Machine-learning estimates, not calculations

ML-predicted r2SCAN+rVV10 predicts that Cmcm ScGe2(010) on I4/m Hf5Te4(110) has a work of separation of 1.6 J/m². ML-predicted r2SCAN+rVV10 gives SrZrO3(100) (Pm-3m) covered by C(0001) (P6_3/mmc) (remark: this method failed a lab check: work of separation) a work of separation of 0.5 J/m². ML-predicted r2SCAN+rVV10 predicts that P42/mnm Ti2N(110) on P6/mmm YGa2(0001) has a work of separation of 3.4 J/m². ML-predicted r2SCAN+rVV10 predicts that the Si3N4(10−10) (β-silicon nitride structure)–Ir(111) interface (remark: this method failed its lab check) has a work of separation of 2.4 J/m². ML-predicted r2SCAN+rVV10 gives AgScSe2(10-12) (P-3m1) covered by MoO2(010) (P2_1/c) (remark: this method failed a lab check: work of separation) a work of separation of 0.5 J/m². ML-predicted r2SCAN+rVV10 gives Ag(111) on NaTaO3(010) (orthorhombic perovskite structure) (remark: this method failed a lab check: a work of adhesion's change between two substrates) a work of separation of 0.5 J/m². ML-predicted r2SCAN+rVV10 predicts that KLaTe2(10-14) (R-3m) covered by Co(10-11) (P6_3/mmc) (remark: this method failed a lab check: work of separation) has a work of separation of 1.4 J/m². ML-predicted r2SCAN+rVV10 gives SrSi6N8(100) (Imm2) covered by CdTe(100) (F-43m) a work of separation of 0.8 J/m². ML-predicted r2SCAN+rVV10 predicts that Ti3Al(0001) (P6_3/mmc) covered by LaPt2(111) (Fd-3m) has a work of separation of 3.4 J/m². ML-predicted r2SCAN+rVV10 gives Au(111) (Fm-3m) covered by Gd2BiO2(001) (I4/mmm) a work of separation of 2.7 J/m². ML-predicted r2SCAN+rVV10 predicts that Ibam SiSe2(010) on R-3m LiRhO2(10-14) has a work of separation of 0.6 J/m². ML-predicted r2SCAN+rVV10 predicts that CdSnAs2(110) (I-42d) covered by KErS2(10-14) (R-3m) has a work of separation of 0.5 J/m². ML-predicted r2SCAN+rVV10 gives the WO3(010) (monoclinic tungsten trioxide type)–Hf(0001) interface (remark: this method failed a lab check: a work of adhesion's change between two substrates) a work of separation of 3.7 J/m². ML-predicted r2SCAN+rVV10 predicts that the Sc-terminated ScB2(11−21) (aluminium diboride type)–Ta(110) interface (remark: this method has passed no lab check, and failed one on pairs that react) has a work of separation of 2.7 J/m². ML-predicted r2SCAN+rVV10 predicts that the Ti-terminated Ti3AlC2(0001) (312 MAX type)–Co(0001) interface (remark: this method has passed no lab check, and failed one on pairs that react) has a work of separation of 4.8 J/m². ML-predicted r2SCAN+rVV10 predicts that BaNbO3(111) (Pm-3m) covered by Os(0001) (P6_3/mmc) has a work of separation of 3.6 J/m².